The following values are all machine-learning estimates of the named functional's results, rather than calculations or measurements. Some random noise has been added.

Question: For the Al(001)/HfC(110) (rock salt structure) stack with B at 8.8 atoms per nm² between the layers (remark: this method has passed no lab check, and failed one on pairs that react), what is the separation energy per unit area (after relaxation, impurity kept on the side that minimizes the energy) in ML-r2SCAN+rVV10? Answer: about 2.17 J/m².
Density functional theory with ML-r2SCAN puts the relaxed work of separation for Co(0001) on TiC(110) (rock salt structure) with 3.8e14 atoms/cm² of Zr trapped beneath the film (remark: not checked against measurements) at 4.8 J/m².
With ML-r2SCAN, the work of separation for W(110) on Si-ended FeSi-type CoSi(111) with C impurities at 4.0e14 cm⁻² where the two meet (remark: not checked against measurements) is 3.7 J/m2.
Here the relaxed work of separation for Ti(0001)/rock salt-type ScN(001) with 4.0e14 C atoms per square centimetre between film and substrate (remark: not checked against measurements) is given by ML-r2SCAN as 3.0 J/m2.
